Estimates, from a fitted model

For each compound: ML-estimated volume per atom [Å³ per atom]; ML-estimated energy of formation [eV/atom]
CsTaTeS6: 27.4, -0.76
strontium magnesium tantalate (Sr3MgTa2O9): 12.82, -3.34
Y6ZnGa12O28: 11.57, -2.83
MoH4SeO4: 12.19, -1.12
Li3MgP2HO8: 9.72, -2.60
Nb5Sn4Pd4: 17.85, -0.39
SrTmAgSe3: 25.0, -1.68
Na3SbV2O8 [C2/c, No. 15]: 12.70, -2.23